Estimated by a model fitted to DFT

Within surrogate HSE06, the Ga_Si-I_Si pair in silicon is found to have a binding energy (positive if they attract) (Fermi level at the conduction band's bottom) of 0.96 eV.
Within surrogate HSE06, a single Nb atom replacing Zn as a nearest neighbour of one Se atom in place of a host O atom in wurtzite ZnO is found to have a binding energy (positive if they attract) (Nb_Zn(+1) + Se_O(0) → Nb_Zn–Se_O(+1)) of 0.13 eV.
A nearest-neighbor pair of a H interstitial and Ca at a Be site in wurtzite BeO was studied in surrogate HSE06, where its binding energy (positive if they attract) (between neutral defects) equals 0.3 eV.
B on Si's site next to interstitial Ni in 4H-SiC was studied in ML-estimated HSE06, where its binding energy of the -1 complex equals 0.74 eV.